These calculated values have been blurred a little, so none is exact

fcc Cu, substitutional Zr on the Cu sublattice diffusing with a Cu vacancy / approximate r2SCAN / long-range migration barrier (in all three dimensions): 1.14 eV
HfZrO4, mobile interstitial Li in the +1 charge state, ordered ferroelectric / approximate HSE06 / migration barrier (along [1 0 0]): 1.03 eV